Estimated by a model fitted to DFT

Compound	Theory	Work per unit area to separate the interface into two free surfaces [J/m^2]
cubic LaPt2(110)/hexagonal ZrB2(10-11) interface	estimated r²SCAN+rVV10	3.09
trigonal TiSe2(0001)/rhombohedral HgIn(11-20) interface	estimated r²SCAN+rVV10	0.65
tetragonal Zr9S2(101)/tetragonal NbGa3(112) interface	estimated r²SCAN+rVV10	3.13
cubic YZn(100)/cubic NdSe(100) interface	estimated r²SCAN+rVV10	1.48